Surrogate-model predictions

cubic Pd (100) on cubic Ni3Si (110) by estimated r2SCAN+rVV10 -> interfacial work of separation 4.19 J m-2
cubic LaSb (100) on rhombohedral CaSnO3 (0001) by estimated r2SCAN+rVV10 (remark: this method failed a lab check: work of separation) -> interfacial work of separation 0.72 J m-2
orthorhombic ZrPtGe (100) on tetragonal NbGa3 (101) by estimated r2SCAN+rVV10 -> interfacial work of separation 3.62 J m-2
orthorhombic ZrGe2 (021) on orthorhombic Hf3AlN (001) by estimated r2SCAN+rVV10 -> interfacial work of separation 2.67 J m-2
cubic Co2FeSi (100) on orthorhombic ScGe2 (010) by estimated r2SCAN+rVV10 -> interfacial work of separation 3.73 J m-2
cubic NaBr (110) on tetragonal CuPN2 (110) by estimated r2SCAN+rVV10 -> interfacial work of separation 0.43 J m-2
trigonal HfTe2 (0001) on tetragonal Mo5Si3 (100) by estimated r2SCAN+rVV10 -> interfacial work of separation 1.03 J m-2
hexagonal Ti2GaN (0001) on rhombohedral Bi (01-12) by estimated r2SCAN+rVV10 -> interfacial work of separation 3.06 J m-2
hexagonal BaAg5 (11-21) on tetragonal ZnGa2S4 (100) by estimated r2SCAN+rVV10 (remark: this method failed a lab check: work of separation) -> interfacial work of separation 0.98 J m-2
hexagonal Sr (10-11) on orthorhombic Rb2P3 (111) by estimated r2SCAN+rVV10 (remark: this method failed a lab check: work of separation) -> interfacial work of separation 0.77 J m-2
cubic Rb2Se (111) on rhombohedral AlF3 (0001) by estimated r2SCAN+rVV10 -> interfacial work of separation 0.84 J m-2
tetragonal Sr2TiO4 (110) on hexagonal LiO (0001) by estimated r2SCAN+rVV10 -> interfacial work of separation 0.93 J m-2
cubic ZrB12 (100) on rhombohedral CaCN2 (01-12) by estimated r2SCAN+rVV10 (remark: this method failed a lab check: work of separation) -> interfacial work of separation 1.17 J m-2
cubic Ca2Ta2O7 (100) on SiO2 (001) (P41212) by estimated r2SCAN+rVV10 -> interfacial work of separation 2.6 J m-2
Im-3m V(111) on Pm-3m YbHg(110) by estimated r2SCAN+rVV10 -> interfacial work of separation 2.65 J m-2
W(110) on Mo2N(100) (anti-anatase structure) by estimated r2SCAN+rVV10 (remark: this method has passed no lab check, and failed one on pairs that react) -> interfacial work of separation 4.47 J m-2